formula  symmetry  system  functional  remark  result
Re₅TiO₁₈  P3̄m1, no. 164  neutral O vacancy (V_O), O-rich  ML-r2SCAN  -  ΔEf 3.7 eV
glassy Ge₀.₇Al₀.₃O₀.₇₅₈N₀.₇₂₈  -  -  ML-r2SCAN  a learned potential made the glass  DC dielectric constant 10
In₁₅Y₁₅P₁₉C₁₉  P4/mnc, no. 128  -  ML-r2SCAN  -  room-temperature resistivity 72 micro-ohm cm
Co alloyed with Se (T = 650 K)  -  -  ML-r2SCAN  -  Gibbs energy of GB segregation -0.8 eV
K2Bi2Al2O7  P-3m1  Li on Bi's site  ML-r2SCAN with HSE06 band edges  further charges may be stable  acceptor ionization energy (0/1-) 1.7 eV
LaMg5CrGe2Rh5  P4mm  Cr and Mg on each other's sites, charge: 0  ML-r2SCAN  -  formation energy of a close antisite pair 0.6 eV
SnIn₂MgTe₄(1 0 1) surface  I4̄2m, no. 121  -  ML-r2SCAN  -  surface energy σ 0.2 J/m^2
glassy 58SnO₂–21TiO₂–21ZnO (mol%)  -  -  ML-r2SCAN+rVV10  a learned potential made the glass  formation energy E_f -2.1 eV per atom
Zn₂Mn₂SeSF₁₀  P2₁, no. 4  -  ML-r2SCAN+U  without LO-TO splitting  top zone-centre optical mode 593 cm^-1
Li₂O(111) with a Pb(001) overlayer  -  -  ML-r2SCAN+rVV10  this method failed a lab check  reversible work per unit area to separate the interface into two free surfaces 0.3 J/m^2
glassy W₃₆Te₅₄S₁₀  -  -  ML-r2SCAN  a learned potential made the glass  DC dielectric constant 18
amorphous Hf56B25Si13Y6 oxide  -  -  ML-r2SCAN+rVV10  a learned potential made the glass  dens. 6.7 g/cm^3
WSSe monolayer (S side down)/PdBi₂ interface  -  -  ML-r2SCAN+rVV10  -  unrelaxed work of separation W_sep 0.3 J/m^2
SnNbHf  I4/mmm, no. 139  -  ML-r2SCAN  -  B0 134 GPa
RhSi(110) with a Sc(0001) overlayer  -  -  ML-r2SCAN+rVV10  this method failed a lab check  reversible work per unit area to separate the interface into two free surfaces 3.8 J/m^2
interface between TaNi₃ and AlGaAs₂(001)  -  -  ML-r2SCAN with HSE06 band edges  this method failed a lab check  Schottky barrier Φn 1.0 eV
TiSi₂(010) (Cmcm)/orthorhombic Bi₂S₃(100) stack  -  -  ML-r2SCAN+rVV10 with HSE06 band edges  this method failed a lab check  Schottky barrier Φn -0.2 eV
In₃GaSb₄  P4̄3m, no. 215  In diffusion via vacancies, ion charge: 3, path: the easiest  ML-HSE06 on a learned potential's paths  -  diffusion energy barrier 1.5 eV
SnCoMn₆  Amm2, no. 38  -  ML-r2SCAN  -  formation energy from the elements 0.0 eV per atom
magnesium tungstate  C2/m, no. 12  O self-interstitial (Oᵢ)  ML-r2SCAN with HSE06 band edges  further charges may be stable  E(1+/0) - E_VBM 1.6 eV
SnZnGd  P6₃/mmc, no. 194  -  ML-r2SCAN  -  Drude plasma energy ħΩ_p 2.2 eV
Mg2Si2Ir7Pt4  Im-3m  -  ML-PBEsol + SOC  -  room-temperature resistivity 32 micro-ohm cm
monolayer SnS on IrO2(110)  -  -  ML-r2SCAN+rVV10  -  unrelaxed work of separation W_sep 2.6 J/m^2
ScTaO₈Se₂  P2₁/c, no. 14  -  ML-HSE06  -  optical permittivity ε_opt 3.6